Machine-learning estimates, not calculations

compound & functional & remark & work of separation [J/m²] \\
\hline
Fm-3m Cu(111) on Fm-3m Xe(100) & ML-estimated r2SCAN+rVV10 & this method failed a lab check: work of separation & 0.25 \\
LaRu$_2$ (111) [Fd-3m]/PbTe (100) [Fm-3m] & ML-estimated r2SCAN+rVV10 & this method failed a lab check: work of separation & 1.77 \\
I4/mcm Mo2B(001) on I4/mcm Ta2Ni(211) & ML-estimated r2SCAN+rVV10 & - & 5.46 \\
hexagonal Zn (0001) on top of tetragonal Cu2ZnGeS4 (103) & ML-estimated r2SCAN+rVV10 & this method failed a lab check: work of separation & 0.73 \\
Pnma Ni2Si(001) on P63/mmc MoS2(0001) & ML-estimated r2SCAN+rVV10 & this method failed a lab check: work of separation & 0.99 \\
SrCO$_3$ (001) [Pnma]/Ag$_2$SO$_4$ (001) [Fddd] & ML-estimated r2SCAN+rVV10 & - & 0.81 \\
LiZnP (110) [F-43m]/LaGaO$_3$ (100) [Pnma] & ML-estimated r2SCAN+rVV10 & - & 1.55 \\
La$_2$TiO$_5$ (001) [Pnma]/BaTiO$_3$ (110) [P4mm] & ML-estimated r2SCAN+rVV10 & - & 1.55 \\
TiSi (001) [Pnma]/Bi$_2$O$_2$Se (112) [I4/mmm] & ML-estimated r2SCAN+rVV10 & this method failed a lab check: work of separation & 1.64 \\
Ca (100) [Fm-3m]/MgO (100) [Fm-3m] & ML-estimated r2SCAN+rVV10 & this method failed a lab check: work of separation & 0.25 \\
YF$_3$ (010) [Pnma]/C (111) [Fd-3m] & ML-estimated r2SCAN+rVV10 & - & 0.27 \\
P63mc AlN(10-10) on Immm LiC(101) & ML-estimated r2SCAN+rVV10 & - & 1.55 \\
NbGe$_2$ (0001) [P6$_2$22]/In (110) [I4/mmm] & ML-estimated r2SCAN+rVV10 & - & 1.68 \\
VIr$_3$ (100) [Pm-3m]/K$_3$OI (100) [Pm-3m] & ML-estimated r2SCAN+rVV10 & this method failed a lab check: work of separation & 2.35 \\
P63/mmc Cr2AlC(0001) on Pbca ZnSb(010) & ML-estimated r2SCAN+rVV10 & this method failed a lab check: work of separation & 2.66 \\
Mg (10-10) [P6$_3$/mmc]/Pd$_7$Se$_4$ (110) [P2$_1$2$_1$2] & ML-estimated r2SCAN+rVV10 & - & 2.73 \\
CoGe (110) [C2/m]/MoB$_2$ (10-14) [R-3m] & ML-estimated r2SCAN+rVV10 & - & 3.43 \\
MnTe (10-10) [P6$_3$/mmc]/SrZn$_2$As$_2$ (10-11) [P-3m1] & ML-estimated r2SCAN+rVV10 & - & 0.37 \\
Ti (10-10) [P6$_3$/mmc]/Sc$_2$O$_2$S (0001) [P6$_3$/mmc] & ML-estimated r2SCAN+rVV10 & this method failed a lab check: work of separation & 2.04 \\
B-ended AlB$_2$ (0001) with a Ba (110) overlayer & ML-estimated r2SCAN+rVV10 & this method has passed no lab check, and failed one on pairs that react & 2.51 \\
WB (112) with a Pd (111) overlayer & ML-estimated r2SCAN+rVV10 & this method has passed no lab check, and failed one on pairs that react & 4.15 \\
Pd$_7$Se$_4$ (010) [P2$_1$2$_1$2]/Co (111) [Fm-3m] & ML-estimated r2SCAN+rVV10 & - & 2.65 \\
Na (100) [Im-3m]/LiO (10-10) [P6$_3$/mmc] & ML-estimated r2SCAN+rVV10 & this method failed a lab check: work of separation & 0.65 \\
Pm-3m Sc3InN(110) on R-3c Ti2O3(0001) & ML-estimated r2SCAN+rVV10 & - & 2.5 \\